Wherever a method is named below, the value is a machine-learned estimate of what it would give, not a calculation or measurement. Some random noise has been added.

If ML-r2SCAN is used for the Pd(111)/Pt-ended PtCoO2(0001) (delafossite structure) interface after the addition of 12.5 O atoms per square nanometre (remark: not checked against measurements), the resulting relaxed film-substrate work of separation is 2.4 J/m².
Entry for Cr(110) on N-ended Ti3AlN(001) (antiperovskite structure) with 1.1e15 atoms/cm² of B where the two meet (remark: not checked against measurements): ML-r2SCAN relaxed film-substrate work of separation = 4.85 J/m2.
Question: For a complex of Si occupying one In site and Na occupying one In site at nearest-neighbour separation in zinc-blende InP (remark: all defects neutral), what is the binding energy in ML-HSE06? Answer: 1.6 eV.
At the ML-HSE06 level, the neutral-interstitial binding energy for the vacancy-centred Be4V cluster in Ge with an interstitial Ta atom attached is 2.60 eV.
Note on B at a site normally held by Si at the interface between Au and Si(110) (remark: an idealized interface): dopant segregation energy (best interface site relative to the semiconductor interior, negative if the interface is preferred) with ML-r2SCAN is 0.0 eV.
The ML-r2SCAN result for the interfacial segregation energy of an interface between WSi2 (MoSi2 type) and Ge(001) containing Mg occupying one Ge site (remark: an idealized interface) is -1.80 eV.
With ML-HSE06, the pair dissociation energy (energy needed to split the neutral pair into isolated neutral defects) for a complex of an extra Li atom between lattice sites and a single Sc atom replacing Si at nearest-neighbour separation in β-Si3N4 is 4.52 eV.
The relaxed separation work (lower of the values for leaving the impurity on the film or on the substrate) obtained with ML-r2SCAN+rVV10 for Al(111) on calcium hexaboride-type LaB6(111) with a sheet density of 1.0e15 O atoms per cm² between them (remark: this method has passed no lab check, and failed one on pairs that react) is about 0.54 J/m2.
Next is an extra S atom between lattice sites and a single Mn interstitial side by side in zinc-blende ZnTe, where ML-HSE06 puts the binding energy (drop in energy from two distant neutral defects to one neutral pair) at 2.5 eV.
ML-r2SCAN predicts the segregation energy (energy change on moving the dopant from inside the semiconductor to its most stable interface site) for Al occupying one Si site at an interface site in the HfSn (relaxed from COD 2310242)/Si(001) stack (remark: an idealized interface) to be -1.41 eV.
Using ML-HSE06, we find that the binding energy (drop in energy from two distant neutral defects to one neutral pair) for wurtzite BeO with a single Li interstitial sitting right next to the Ba_Be substitutional defect is 0.76 eV.
ML-r2SCAN predicts the segregation energy (dopant energy at the best interface site minus that inside the semiconductor) for one Bi atom in place of a host Si atom at an interface site in the TiAl2 (relaxed from COD 1528043)/Si(110) stack (remark: an idealized interface) to be -1.3 eV.
ML-HSE06 pair binding energy (neutral charge states, negative if unbound) for a complex of a single Ni atom replacing Si and one Fe atom in place of a host Ge atom at nearest-neighbour separation in SiGe, ordered as zinc blende (the real alloy is random): about 0.5 eV.
Next is F at a site normally held by As with interstitial Ag as its nearest neighbour in zinc-blende BAs, where ML-HSE06 puts the binding energy (cost of moving the two defects far apart, all species neutral) at 3.9 eV.
In this work, the pairwise binding energy for substitutional F on the O site and a single Sc interstitial side by side in bixbyite In2O3 (remark: all defects neutral) at the ML-HSE06 level is about -1.16 eV.
